Rough figures, taken from calculations and perturbed at random

compound; space group; system; theory; remark; result
Hf0.5Zr0.5O2 in hafnia's polar orthorhombic form, with Hf and Zr in alternate (001) planes; -; Ga on the Hf sublattice directly beside one Sc atom in place of a host Hf atom; approximate HSE06; the host may rearrange around Ga_Hf–Sc_Hf(0); transition level above valence band (0/-2) 0.9 eV
4H-SiC; -; Si_C-Ti_Si pair; approximate HSE06; -; transition level above valence band (+1/0) 0.95 eV
bixbyite In2O3; -; N substituting for O beside a Mg_In substitution; approximate HSE06; -; +2/+1 level relative to the VBM 1.74 eV
monoclinic ZrO2; -; Ge at a Zr site next to Y on the Zr site; approximate HSE06; the host may rearrange around Ge_Zr–Y_Zr(+1); transition level above valence band (+1/0) 0.66 eV
corundum (Al2O3); -; nearest-neighbour pair of substitutional Si on the Al site and C at a site normally held by Al; approximate HSE06; "C_Al–Si_Al(-3) has rearranged away from the named sites; the host may rearrange around C_Al–Si_Al(-3); C_Al–Si_Al(-4) can rearrange into a lower defect; C_Al–Si_Al(-4) has rearranged away from the named sites; the host may rearrange around C_Al–Si_Al(-4); C_Al–Si_Al(-4) may not be converged"; location of ε(-3/-4) above the valence band edge 6.98 eV
cubic BAs; F-43m; Si_As substitutional defect next to a single B vacancy; approximate HSE06; at or just beyond a band edge in HSE06; E(+1/0) − E_VBM 0.02 eV
wurtzite GaN; -; scandium on the gallium site paired with zinc replacing a gallium atom; approximate HSE06; -; position of the 0/-1 level above the VBM 0.42 eV
silicon; -; Au substituting for Si adjacent to a single F interstitial; approximate HSE06; -; transition level for +1/0 relative to the VBM 0.21 eV
hexagonal BN; -; substitutional oxygen on the nitrogen sublattice beside nitrogen on the boron site; approximate HSE06; -; thermodynamic charge transition level (+1/0) from the valence band 1.88 eV
2H-WSe2; P63/mmc; complex of a V_W vacancy and interstitial H; approximate HSE06; -; 0/-1 charge-state transition energy above the VBM 0.52 eV
monoclinic HfO2; -; C on O's site next to Zr on Hf's site; approximate HSE06; -; ε(+3/+1) above the valence band maximum 3.34 eV
β-Si3N4; -; C_N substitution paired with Ge replacing a Si atom; approximate HSE06; -; location of ε(0/-1) above the valence band edge 2.11 eV
bulk 2H-MoS2; -; vacant Mo site beside O substituting for S; approximate HSE06; -; ε(-1/-2) above the valence band maximum 0.71 eV
bixbyite Y2O3; -; Hf on the Y site; approximate HSE06; -; ε(0/-1) referenced to the valence band edge 6.03 eV
diamond-cubic Ge; -; interstitial F atom adjacent to the V_Ge defect; approximate HSE06; -; 0/-1 level, VBM-referenced 0.3 eV
β-Ga2O3; C2/m; nearest-neighbor pair of a Cl atom occupying an O site and a Ca atom occupying a Ga site; approximate HSE06; -; transition level above valence band (+2/+1) 0.1 eV
quartz-type GeO2; -; F on the O site paired with Y in place of one Ge atom; approximate HSE06; the host may rearrange around F_O–Y_Ge(+2); transition level above valence band (+2/+1) 1.19 eV
hafnon (HfSiO4); -; N at a site normally held by O immediately neighbouring a single P atom replacing Si; approximate HSE06; "N_O–P_Si(+6) may not be converged; N_O–P_Si(+5) may not be converged; the host may rearrange around N_O–P_Si(+6)"; +6/+5 ionization level above the VBM 0.65 eV
zinc-blende GaSb; -; first-neighbour pair formed by an empty Sb lattice site and one Te atom in place of a host Sb atom; approximate HSE06; "Te_Sb–v_Sb(0) can rearrange into a lower defect; the host may rearrange around Te_Sb–v_Sb(0); Te_Sb–v_Sb can rearrange into a lower defect"; transition level above valence band (0/-2) 0.55 eV
fluorite CaF2; -; vacancy of Ca next to interstitial F; approximate HSE06; the host may rearrange around v_Ca–F_i(+1); transition level above valence band (+1/0) 0.92 eV
α-SnO; P4/nmm; F_O-H_i complex; approximate HSE06; -; E(+2/0) − E_VBM 0.27 eV
wurtzite ZnO; -; complex of chlorine replacing an oxygen atom and a V_O vacancy; approximate HSE06; -; ε(+3/+1) referenced to the valence band edge 1.45 eV
hexagonal La2O3; -; complex of fluorine on the oxygen site and an extra, interstitial oxygen atom; approximate HSE06; "F_O–O_i(-1) has rearranged away from the named sites; the host may rearrange around F_O–O_i(-3)"; transition level above valence band (-1/-3) 5.42 eV
sinoite (Si2N2O); -; N_O substitutional defect immediately neighbouring N on the O sublattice; approximate HSE06; -; transition level above valence band (+2/+1) 0.06 eV
zinc-blende ZnS; F-43m; vacancy left by a missing S atom directly beside one Cl atom in place of a host S atom; approximate HSE06; the host may rearrange around Cl_S–v_S(0); ε(+1/0) above the valence band maximum 2.41 eV
wurtzite AlN; -; Sc at a site normally held by Al paired with B on the Al sublattice at nearest-neighbour distance; approximate HSE06; -; ε(0/-1) above the valence band maximum 5.83 eV
2H-WS2; P63/mmc; Cl on S's site next to N on S's site; approximate HSE06; at or just beyond a band edge in HSE06; 0/-1 level, VBM-referenced 1.77 eV
zinc-blende GaAs; F-43m; Ga on As's site next to N on As's site; approximate HSE06; -; transition level for -1/-2 relative to the VBM 0.75 eV
MgO; Fm-3m; N substituting for O next to a V_Mg vacancy; approximate HSE06; N_O–v_Mg can rearrange into a lower defect; location of ε(-1/-2) above the valence band edge 2.45 eV
alpha-quartz SiO2; -; F_O-Sn_Si complex; approximate HSE06; -; +1/0 level relative to the VBM 3.56 eV
alpha-BeO; -; missing O atom; approximate HSE06; -; +1/0 thermodynamic level (from VBM) 4.41 eV
rhombohedral LaAlO3; -; H interstitial; approximate HSE06; -; transition level above valence band (+1/-1) 3.88 eV